Properties predicted by machine learning for possibly hypothetical materials (not simulated directly)

Pm-3m VRh3(110) on Pn-3m Cu2O(110) by ML-r²SCAN+rVV10 (remark: this method failed a lab check) -> work per unit area to separate the interface into two free surfaces 3.4 J m⁻²
PtSn/Cd2SeTe (001) stack by ML-r²SCAN with HSE06 band edges (remark: this method failed a lab check) -> Schottky barrier to the conduction band 0.1 eV
AgMg (110)/K-terminated KMgF3 (001) (cubic perovskite structure) stack by ML-r²SCAN+rVV10 with HSE06 band edges -> Schottky barrier to the conduction band 3.5 eV
TaLu on amorphous Al2O3 with 2 O/nm² between them by ML-r2SCAN (remark: a learned potential made the glass; this method failed a lab check) -> gate electrode EWF 3.4 eV